{"formula": "La₄MgNi₂O₁₀", "sg": "I4/mmm, tetragonal", "case": "neutral vacant La site, La-rich", "xc": "ML-DFT-r2SCAN", "defect formation energy [eV]": 11.29}
{"formula": "ordered Zr₀.₂₅Ti₀.₇₅O₂", "sg": "C2/c, monoclinic", "case": "neutral vacant O site, O-rich", "xc": "ML-DFT-r2SCAN", "defect formation energy [eV]": 5.31}
{"formula": "Fe5IrB2", "sg": "I4/mcm", "case": "neutral Fe vacancy, Fe-rich", "xc": "ML-DFT-r2SCAN", "defect formation energy [eV]": 1.41}
{"formula": "Hf₄InGaC₂", "sg": "P2, monoclinic", "case": "neutral vacant In site, In-rich", "xc": "ML-DFT-r2SCAN", "defect formation energy [eV]": 2.75}
{"formula": "PbCd2HfS6", "sg": "P21/c", "case": "neutral S vacancy, S-rich", "xc": "ML-DFT-r2SCAN", "defect formation energy [eV]": 0.75}
{"formula": "TaNb(PO₄)₃", "sg": "R3c, rhombohedral", "case": "neutral vacant O site, O-rich", "xc": "ML-DFT-r2SCAN", "defect formation energy [eV]": 4.48}
{"formula": "SrCo3Ni2", "sg": "P6/mmm", "case": "neutral Ni vacancy, Ni-rich", "xc": "ML-DFT-r2SCAN", "defect formation energy [eV]": 0.84}
{"formula": "Ti6Pt7Si16", "sg": "Fm-3m", "case": "neutral Ti vacancy, Ti-rich", "xc": "ML-DFT-r2SCAN", "defect formation energy [eV]": 2.07}